We used a machine-learned model to estimate what the named method would give for every value below; these are not calculations or measurements. Some random noise has been added.

For reference, the estimated DFT-HSE06 association energy (energy released on pairing) for neutral pair from neutral constituents for an O–Re defect pair (O_Si–Re_Si) in Si (silicon) is 1.9 eV.
We report the estimated DFT-HSE06 total binding energy (energy released on assembling the neutral cluster from isolated neutral defects) for a dopant-vacancy complex of composition Mg2V in diamond-cubic germanium as about 2.8 eV.
Our estimated DFT-HSE06 estimate of the binding energy of the complex for neutral defects (positive if bound) for a pair made of substitutional tantalum and an interstitial tungsten atom (Ta_{Si}–W_{i}) in elemental silicon is 1.3 eV.
We report the estimated DFT-HSE06 trapping energy (energy released when the neutral cluster binds one more neutral interstitial) for the complex formed when one Ag atom in an interstitial position joins the vacancy-dopant cluster PV in elemental silicon as about 4.74 eV.
What does estimated DFT-HSE06 give for the binding energy (positive if they attract) (between neutral defects) of Ag on Ge's site next to Ta on Ge's site in diamond-cubic Ge (Fd-3m)? 1.2 eV.
With the estimated DFT-HSE06 functional, the association energy for neutral pair from neutral constituents (positive if bound) for the (C_i–Nb_i) defect complex in diamond-cubic germanium works out to 2.0 eV.
Method: estimated DFT-HSE06; property: interstitial trapping energy; structure: the vacancy-dopant cluster Ge2V in Si-I with the Mn_i defect attached (remark: all defects neutral); value: 3.4 eV.
Within the estimated DFT-HSE06 approximation, the total vacancy-dopant binding energy for a cluster of three Bi and one P substituted next to a vacancy in diamond cubic Si (Fd-3m) (remark: all defects neutral) takes the value 7.1 eV.
For the capture energy (drop in energy on adding one neutral interstitial to the neutral cluster) for the defect in diamond-cubic Ge (Fd-3m) made by adding a single Li interstitial to a vacant site bordered by two Ga in substitutional positions, the estimated DFT-HSE06 value is 1.1 eV.
System: Bi on Si's site next to Y on Ge's site in zinc-blende SiGe (F-43m, an ordered alloy); functional: estimated DFT-HSE06; binding energy (positive if they attract) (between neutral defects): 2.2 eV.
The value we adopt for the estimated DFT-HSE06 neutral-interstitial binding energy of the C interstitial added to a vacant site bordered by four B in substitutional positions in diamond-cubic Ge is about 3.63 eV.
Estimated DFT-HSE06 | the lithium-niobium pair (Li(i)–Nb(i)) in diamond cubic elemental silicon | binding energy (positive if they attract) (between neutral defects) | 0.7 eV
Method: estimated DFT-HSE06; property: pair binding energy for neutral pair from neutral constituents (energy cost of separating the pair); structure: an iron–titanium defect pair (Fe_{Ge}–Ti_{i}) in diamond-cubic Ge; value: 2.7 eV.
The predicted incremental binding energy (separate cluster and interstitial minus the combined complex, all neutral) for one Sc atom in an interstitial position trapped by a complex of one vacancy and four Te on adjoining lattice sites in diamond cubic Si (Fd-3m), using estimated DFT-HSE06, is 0.53 eV.
The estimated DFT-HSE06 result for the interstitial trapping energy (energy before capture minus energy after, neutral charge states throughout) of an interstitial Ti atom held at a vacancy with two S on neighbouring lattice sites in Si is 2.24 eV.
Turning to the V(Ge)-Cr(i) associate in zincblende GeSi (F-43m, ordered alloy structure), the estimated DFT-HSE06 complex binding energy for neutral defects (positive if bound) amounts to about 2.9 eV.
